Calculated results with some random noise added

beta-Si3N4 (P63/m), nearest-neighbour pair of Si substituting for N and the C_N substitutional defect / approximate HSE06 / binding energy (positive if they attract) (C_N(-1) + Si_N(-1) → C_N–Si_N(-2)) -0.63 eV
α-quartz GeO2 (P3121), first-neighbour pair formed by Y substituting for Ge and F on the O sublattice / approximate HSE06 (remark: the host may rearrange around F_O–Y_Ge(+2); Y_Ge can rearrange into a lower defect; the host may rearrange around Y_Ge(+1)) / binding energy (attraction positive) for F_O(+1) + Y_Ge(+1) → F_O–Y_Ge(+2) 1.01 eV
wurtzite AlN, first-neighbour pair formed by the N_i defect and one Sc atom in place of a host Al atom / approximate HSE06 / transition level above valence band (+2/+1) 0.24 eV
Ge, C interstitial carrying total charge 0, diamond-cubic, unpaired electrons: 2 / approximate r2SCAN / energy barrier for diffusion (excluding formation) (in all three dimensions) 0.37 eV
Hf0.5Zr0.5O2 in hafnia's polar orthorhombic form, with Hf and Zr in alternate (001) planes, nearest-neighbor pair of a Sr_Hf substitution and La in place of one Zr atom / approximate HSE06 / energy of the 0/-1 transition above the valence band top 1.15 eV
4H-SiC (P63mc), nearest-neighbour configuration of a single As atom replacing Si and O on the C sublattice / approximate HSE06 / E_C − ε(+2/+1) 2.56 eV
monoclinic ZrO2, Si occupying one Zr site directly beside a single C atom replacing O / approximate HSE06 / energy gain upon C_O(+3) + Si_Zr(0) → C_O–Si_Zr(+3) 2.87 eV
monoclinic HfO2, In_Hf-Cu_i complex / approximate HSE06 / binding energy of the neutral pair 4.86 eV
θ-Al2O3, nearest-neighbour configuration of N substituting for O and Mg on the Al sublattice / approximate HSE06 / binding energy (attraction positive) for Mg_Al(-1) + N_O(+1) → Mg_Al–N_O(0) 0.5 eV
wurtzite ZnO, N on O's site next to Na on Zn's site / approximate HSE06 (remark: a level of Na_Zn may be missing) / pair binding energy (N_O(0) + Na_Zn(-1) → N_O–Na_Zn(-1)) -0.02 eV
AlAs, Ca in interstitial configuration with charge +2, zinc-blende / approximate HSE06 / migration energy (in all three dimensions) 1.46 eV
bulk 2H-MoS2, F_S-Se_S complex / approximate HSE06 (remark: F_S–Se_S(-1) has its parts in two layers) / energy gain upon F_S(-1) + Se_S(0) → F_S–Se_S(-1) 0.1 eV
alpha-quartz SiO2 (P3221), complex of As on the Si site and N on the O site / approximate HSE06 (remark: the host may rearrange around As_Si–N_O(-2)) / binding energy for E_F pinned at the conduction band's bottom -0.2 eV
wurtzite GaN (P63mc), As on the N site paired with Ge substituting for Ga / approximate HSE06 / association energy for As_N(0) + Ge_Ga(+1) → As_N–Ge_Ga(+1) 0.06 eV
Y2O3 (Ia-3), C_O–V_O pair in charge state 0, bixbyite / approximate r2SCAN / diffusion barrier (in all three dimensions) 2.55 eV
anatase TiO2 (I41/amd), F_O-Y_Ti complex / approximate HSE06 / complex binding energy with E_F at the conduction band's bottom 0.85 eV